# Output of a DFT surrogate for possibly hypothetical materials (not simulated directly)

1. amorphous aluminum yttrium tantalum oxynitride (Al0.55Y0.28Ta0.17O1.036N0.423): ML-r²SCAN (remark: a learned potential made the glass) energy of formation -2.67 eV atom⁻¹
2. orthorhombic Pd5Au2Ag2Sb (space group Cmmm): ML-r²SCAN predicted electronic band gap 0.00 eV